According to ML-r2SCAN+rVV10 with HSE06 band edges, the hexagonal CuAlO2 (11-20)/monoclinic LaNbO4 (010) interface has a valence offset (film less substrate) of 2.69 eV. At the ML-r2SCAN+rVV10 with HSE06 band edges level, the orthorhombic MgSiN2 (100)/orthorhombic RbO (001) interface, fit 2 shows a valence offset (film less substrate) of -3.04 eV. At the ML-r2SCAN+rVV10 with HSE06 band edges level, the tetragonal HgCdTe2 (112) [zincblende (110)]/orthorhombic Sr3As4 (010) interface shows a valence offset (film less substrate) of -0.19 eV. According to ML-r2SCAN+rVV10 with HSE06 band edges, the rhombohedral NaYS2 (10-14)/cubic PbS (100) interface has a valence offset (film less substrate) of -1.56 eV. According to ML-r2SCAN+rVV10 with HSE06 band edges, the monoclinic ZnWO4 (010)/hexagonal MoS2 (0001) interface has a valence offset (film less substrate) of -2.31 eV. According to ML-r2SCAN+rVV10 with HSE06 band edges, the hexagonal MoS2 (0001)/rhombohedral ZnTiO3 (0001) interface has a valence offset (film less substrate) of 0.99 eV. At the ML-r2SCAN+rVV10 with HSE06 band edges level, Fm-3m LaP(100) on I-42d CuPN2(110) shows a valence offset (film less substrate) of 1.04 eV. According to ML-r2SCAN+rVV10 with HSE06 band edges, Pm-3m SrTiO3(100) on P-4m2 InGaAs2(001) [zincblende (100)] has a valence offset (film less substrate) of -2.51 eV. According to ML-r2SCAN+rVV10 with HSE06 band edges, the orthorhombic Gd3NbO7 (100)/cubic Si (100) interface (remark: 4f levels left out) has a valence offset (film less substrate) of -3.41 eV. According to ML-r2SCAN+rVV10 with HSE06 band edges, the cubic NaF (100)/cubic C (110) interface, fit 2 has a valence offset (film less substrate) of -1.65 eV. At the ML-r2SCAN+rVV10 with HSE06 band edges level, R-3m CaCN2(11-20) on P-1 HfZrO4(001) [baddeleyite (001)] shows a valence offset (film less substrate) of 1.56 eV. At the ML-r2SCAN+rVV10 with HSE06 band edges level, Pm-3m KMgF3(110) on R-3c ZnCO3(10-14) shows a valence offset (film less substrate) of -2.55 eV.